Estimates for ideal, clean interfaces

tetragonal XeF2(101) with a rhombohedral NiS(11-20) overlayer by ML-estimated r2SCAN+rVV10 (remark: this method failed a lab check: work of separation) → work of separation 0.3 J/m2